ML estimates for known or invented materials (not simulated directly).

Sr<sub>16</sub>Sb<sub>10</sub>BrCl in Pmmn
functional: ML-HSE06 hybrid DFT
predicted band gap: 1.11 eV

gittinsite (CaZrSi<sub>2</sub>O<sub>7</sub>)
functional: an ML model of an optimally tuned hybrid with spin-orbit coupling
predicted band gap: 8.18 eV

Rb<sub>2</sub>KNi<sub>2</sub>F<sub>7</sub> in I4/mmm
functional: ML-HSE06 hybrid DFT
predicted band gap: 6.34 eV

ON<sub>2</sub> in Pa-3
functional: ML-GW (G0W0 from r²SCAN)
predicted band gap: 9.70 eV

Cd<sub>2</sub>SnSe<sub>4</sub> in I-4
functional: ML-HSE06 hybrid DFT
predicted band gap: 1.62 eV

Cd<sub>3</sub>Zr<sub>2</sub>O<sub>7</sub> in Cmc2<sub>1</sub>
functional: ML-HSE06 hybrid DFT
predicted band gap: 3.68 eV

Ba2GeO3 in P21/c
functional: ML-HSE06 hybrid DFT
predicted band gap: 3.55 eV

Ba7GeFe6F34 in C2/m
functional: ML-HSE06 hybrid DFT
predicted band gap: 2.73 eV

La<sub>3</sub>Be<sub>3</sub>Cd<sub>3</sub>Ag<sub>3</sub>GeS<sub>13</sub> in Cmc2<sub>1</sub>
functional: ML-HSE06 hybrid DFT
predicted band gap: 2.07 eV

C<sub>16</sub>H<sub>28</sub>Cl<sub>2</sub>N<sub>4</sub>PdTe<sub>2</sub> in P-1
functional: ML-HSE06 hybrid DFT
predicted band gap: 3.21 eV

KHf<sub>2</sub>V<sub>3</sub>O<sub>12</sub> in R-3c
functional: ML-HSE06 hybrid DFT
predicted band gap: 4.58 eV

Mg<sub>3</sub>MnS<sub>4</sub> in P-43m
functional: ML-HSE06 hybrid DFT
predicted band gap: 3.99 eV

TiIrO<sub>4</sub> in P2/c
functional: ML-HSE06 hybrid DFT
predicted band gap: 0.88 eV

LiYGaPN<sub>4</sub> in I-4
functional: ML-HSE06 hybrid DFT
predicted band gap: 4.61 eV

Ba<sub>3</sub>PI<sub>2</sub> in C2/m
functional: ML-HSE06 hybrid DFT
predicted band gap: 0.00 eV

CuScOTe in P4/nmm
functional: ML-HSE06 hybrid DFT
predicted band gap: 1.31 eV

C<sub>7</sub>H<sub>8</sub>BrNO in P-1
functional: ML-HSE06 hybrid DFT
predicted band gap: 4.00 eV

calcium thiosilicate in P2<sub>1</sub>/m
functional: ML-DD-r²SCANH with spin-orbit coupling
predicted band gap: 4.53 eV

scandium dioxide in C2/c
functional: ML-DD-r²SCANH with spin-orbit coupling
predicted band gap: 6.50 eV

K<sub>2</sub>BaO<sub>2</sub> in R-3m
functional: ML-HSE06 hybrid DFT
predicted band gap: 3.31 eV

Ra<sub>2</sub>SbBr in R-3m
functional: ML-HSE06 hybrid DFT
predicted band gap: 1.53 eV

BaSrAu2Si2 in P-3m1
functional: ML-HSE06 hybrid DFT
predicted band gap: 0.00 eV

Ag<sub>4</sub>MgZnGe<sub>2</sub>S<sub>8</sub> in P-42m
functional: ML-HSE06 hybrid DFT
predicted band gap: 1.87 eV

SnTe<sub>4</sub> in I4<sub>1</sub>/a
functional: ML-GW (G0W0 from HSE06)
predicted band gap: 0.52 eV